Estimates for ideal, clean interfaces

At the ML-estimated r²SCAN+rVV10 level, Sr<sub>3</sub>Ti<sub>2</sub>O<sub>7</sub>(001) covered by BaMoO<sub>3</sub>(100) (remark: this method failed a lab check: work of separation) shows a work of separation of 2.9 J/m².
According to ML-estimated r²SCAN+rVV10, Zn(0001)/TiAl-terminated Ti<sub>3</sub>AlN(001) (remark: this method has passed no lab check, and failed one on pairs that react) has a work of separation of 2.1 J/m².
According to ML-estimated r²SCAN+rVV10, ZnSb(001) covered by Hf(10-10) (remark: this method failed a lab check: work of separation) has a work of separation of 2.4 J/m².
At the ML-estimated r²SCAN+rVV10 level, MgB<sub>2</sub>(10-10) covered by WTe<sub>2</sub>(001) shows a work of separation of 1.2 J/m².
At the ML-estimated r²SCAN+rVV10 level, VIr<sub>3</sub>(100) covered by Y<sub>4</sub>C<sub>5</sub>(100) shows a work of separation of 2.9 J/m².
According to ML-estimated r²SCAN+rVV10, Ta<sub>2</sub>AlC(0001) covered by hexagonal NbN(10-11) has a work of separation of 4.6 J/m².
At the ML-estimated r²SCAN+rVV10 level, CuZn(110)/HfSiO<sub>4</sub>(101) (remark: this method failed a lab check: a work of adhesion's change between two substrates) shows a work of separation of 1.2 J/m².
At the ML-estimated r²SCAN+rVV10 level, Fddd TiGe2(010) on Cmce Ga(001) shows a work of separation of 1.5 J/m².
At the ML-estimated r²SCAN+rVV10 level, Nb<sub>3</sub>Au(100) covered by TiSi<sub>2</sub>(010) (Cmcm) shows a work of separation of 4.6 J/m².
According to ML-estimated r²SCAN+rVV10, TlInTe<sub>2</sub>(100) covered by HoRh(111) (remark: this method failed a lab check: work of separation) has a work of separation of 1.9 J/m².
At the ML-estimated r²SCAN+rVV10 level, PtSn(10-10) covered by Tm(10-10) shows a work of separation of 3.3 J/m².
At the ML-estimated r²SCAN+rVV10 level, YPtSb(100) covered by RuAl(100) (remark: this method failed a lab check: work of separation) shows a work of separation of 3.3 J/m².
At the ML-estimated r²SCAN+rVV10 level, MgV<sub>2</sub>O<sub>6</sub>(001) covered by Al(110) (remark: this method failed a lab check: work of separation) shows a work of separation of 1.1 J/m².
According to ML-estimated r²SCAN+rVV10, Al(100) covered by V<sub>3</sub>B<sub>2</sub>(201) has a work of separation of 3.7 J/m².
According to ML-estimated r²SCAN+rVV10, LaSF(001) covered by GaAs(100) has a work of separation of 0.9 J/m².
According to ML-estimated r²SCAN+rVV10, GaP(100) covered by BaSnO<sub>3</sub>(100) has a work of separation of 1.4 J/m².